Machine-learning estimates, not calculations

## cubic CdTe (F-43m), migration of the Mo interstitial, zinc-blende, charge state +4
ML-r2SCAN results
migration barrier: 1.34 eV

## rhombohedral Al$_2$O$_3$ (R-3c), C–vacancy pair moving on the O sublattice, corundum, charge state +2
estimated r2SCAN results
migration barrier: 2.69 eV